ML-r2SCAN gives ScRh on AlGaSb2(001) an interfacial energy of 0.44 J/m2.

ML-r2SCAN predicts that TiCr2 on AlGaSb2(001) has an interfacial energy of 0.55 J/m2.

ML-r2SCAN predicts that a Zr<sub>3</sub>In/AlGaSb<sub>2</sub>(110) stack has an interfacial energy of 0.11 J/m2.

ML-r2SCAN gives a Gd<sub>3</sub>Si<sub>5</sub>/ZnO(0001) stack an interfacial energy of -3.55 J/m2.

ML-r2SCAN predicts that a WC/Ge(111) stack has an interfacial energy of 2.55 J/m2.

ML-r2SCAN predicts that Sc5Si3 on Si(111), with segregated Ba has an interfacial energy of 0.70 J/m2.

ML-r2SCAN gives a Zr/O-terminated diamond(110) stack an interfacial energy of -4.91 J/m2.

ML-r2SCAN predicts that a NbAu<sub>2</sub>/4H-SiC(000-1) stack has an interfacial energy of 1.78 J/m2.

ML-r2SCAN gives an YB<sub>12</sub>/BAs(110) stack an interfacial energy of 1.79 J/m2.

ML-r2SCAN gives a Co/In<sub>2</sub>AsP(110) stack an interfacial energy of 1.52 J/m2.

ML-r2SCAN predicts that a RhIn/InP(110) stack has an interfacial energy of 0.69 J/m2.

ML-r2SCAN gives an Ag<sub>3</sub>Sn/GaN(0001) stack an interfacial energy of 1.35 J/m2.

ML-r2SCAN gives a Sr<sub>5</sub>Si<sub>3</sub>/Ge(110) stack an interfacial energy of -0.19 J/m2.

ML-r2SCAN predicts that a Sn/diamond(001) stack has an interfacial energy of 4.16 J/m2.

ML-r2SCAN predicts that a MgCu<sub>2</sub>/SiGe(001) stack has an interfacial energy of 0.62 J/m2.

ML-r2SCAN predicts that a PtTe/AlN(0001) stack has an interfacial energy of 1.81 J/m2.